Estimates, from a fitted model

# ML-estimated band gap [eV]; ML-estimated polycrystalline Young's modulus [GPa]
SrRe0.25Mn0.75F9 2.85, 32
KNbSi3O9 4.78, 110
YPS 1.36, 130
K2W3MnO11 2.82, 80
K5Er4Ru4O16F 1.13, 110
Sr2ZnMg2Se2O2 3.27, 100
B2AlZnSe6 2.90, 68
K3AgSn3S8 2.25, 32
Tb2Ga2P2MoO14 3.56, 120
Eu0.96Ba0.04O 1.13, 130
Fe2TeSe6 0.88, 63
Cs4Zr0.95Nb0.05P4Se12 1.85, 19
InAg1.75Sb5.5As0.25Se11 0.98, 37
Si2GeC 1.61, 240
CsGaI4 3.04, 13
Pnma AsSeBr 2.01, 25